Machine-learning estimates, not calculations

Formula  Functional  Remark  Work of interfacial separation [J/m²]
Pm-3m FeRh(100) on Fm-3m CaO(100)  surrogate r²SCAN+rVV10  this method failed a lab check: work of separation  1.9
Cr3C(001) (Pnma) with an YbIn(100) (Pm-3m) overlayer  surrogate r²SCAN+rVV10  -  3.4
P-3m1 TiTe2(0001) on P-1 Te3SeO8(001)  surrogate r²SCAN+rVV10  this method failed a lab check: work of separation  0.2
SiGe(110) (F-43m) with a SrSn(111) (Cmcm) overlayer  surrogate r²SCAN+rVV10  this method failed a lab check: work of separation  1.5